These calculated values have been blurred a little, so none is exact

At the approximate HSE06 hybrid DFT level, a gallium-on-aluminum substitution neighboring a gallium-on-aluminum substitution (Ga_Al–Ga_Al) in corundum (Al2O3) shows an E_b for (Ga_Al–Ga_Al)• formed from Ga_Al× + Ga_Al• (isolated defects minus complex) of -0.22 eV.
According to approximate HSE06 hybrid DFT, an oxygen vacancy neighboring a nitrogen-on-oxygen substitution (V_O–N_O) in ordered Hf0.5Zr0.5O2 (Pc) (long-range-ordered alloy) (remark: a level of N_O–v_O may be missing) has an E_b for (N_O–V_O)• formed from N_O′ + V_O•• (isolated defects minus complex) of 0.8 eV.
At the approximate HSE06 hybrid DFT level, a gallium vacancy neighboring a sulfur-on-oxygen substitution (V_Ga–S_O) in monoclinic Ga2O3 (remark: S_O–v_Ga(+3) can rearrange into a lower defect; S_O–v_Ga can rearrange into a lower defect; v_Ga(+1) can rearrange into a lower defect; the host may rearrange around v_Ga(+1); v_Ga can rearrange into a lower defect) shows an E_b for (S_O–V_Ga)••• formed from S_O•• + V_Ga• (isolated defects minus complex) of 6.54 eV.
According to approximate r2SCAN meta-GGA, phosphorus diffusing interstitially in HfO2 (Pca21) (polar orthorhombic, q=+5) has a migration barrier height along [0 0 1] of 1.7 eV.
At the approximate r2SCAN meta-GGA level, tungsten diffusing interstitially in ZnSe (F-43m) (zinc-blende, q=+1, unpaired electrons: 1) (remark: The search reached its limit of time before it had tried every likely hop, so a lower path is likelier than usual; If the spin changes on the way, to 3 unpaired electrons, the barrier in r2SCAN could be as low as 0.72 eV) shows a migration barrier for 3D percolation of 1.09 eV.
At the approximate r2SCAN meta-GGA level, lithium diffusing interstitially in In2O3 (Ia-3) (bixbyite, q=+1) shows a migration barrier for 3D percolation of 0.63 eV.
According to approximate HSE06 hybrid DFT, a silicon self-interstitial neighboring boron at a substitutional site (Si_i–B_Si) in diamond cubic Si has an E_b for neutral defects (isolated defects minus complex) of 1.52 eV.
According to approximate HSE06 hybrid DFT, a phosphorus-on-silicon substitution neighboring a magnesium-on-silicon substitution (P_Si–Mg_Si) in 4H-SiC has an E_b for (Mg_Si–P_Si)′ formed from Mg_Si′′ + P_Si• (isolated defects minus complex) of 0.65 eV.